Properties predicted by machine learning (not simulated directly):

monoclinic Mg₂BaAs₂S₆ [#9]; ML-hybrid DFT (HSE06); estimated band gap Eg 3.1 eV
MgNbZn [Imm2]; ML-DFT (r2SCAN); free-carrier plasma frequency 4.5 eV
ThMo6Se2S6 [P-1]; ML-r²SCAN+rVV10, averaged at 300 K; average hole effective mass 1.6 m₀
trigonal AlSiS₃ [#162], (112) face, from the bulk band edges; ML-r²SCAN+rVV10; ionization energy 6.6 eV
rhombohedral NbZrLa₂Sb₂ [#166]; ML-r²SCAN, quasi-harmonic to first order; mean linear thermal expansion coefficient at 300 K from r2SCAN 9 ppm/K
YScZr4V6N6 [Pmm2]; ML-DFT (r2SCAN); compression modulus 189 GPa
InSb/MgS₁₋ₓSeₓ (x = 0.625) heterojunction, (001) orientation, at the in-plane lattice constant of In₀.₇₅Al₀.₂₅As; ML-HSE06 with spin–orbit coupling (remark: this method failed a lab check); valence-band offset (first layer minus the second layer) 2.5 eV
hexagonal Ta₄C₃N [#194]; ML-DFT (r2SCAN); estimated band gap Eg 0.0 eV
cubic CoCrLuSi₂ [#216]; ML-DFT (r2SCAN); ρ(300 K) 44 uOhm cm
melt-quenched amorphous Nb–Co–B (63 at.% Nb, 17 at.% Co and 20 at.% B); ML-DFT (r2SCAN) (remark: a learned potential made the glass; the modulus is about 15% above a fully relaxed glass's); tensile modulus 160 GPa
cubic Ag₃Sc [#221]; ML-DFT (r2SCAN); compression modulus 97 GPa
glassy La-Si-O-N (cation ratio La:Si = 76:24, N/(N+O) = 0.15); ML-r²SCAN+rVV10 (remark: a learned potential made the glass); mass density 5.7 g/cm^3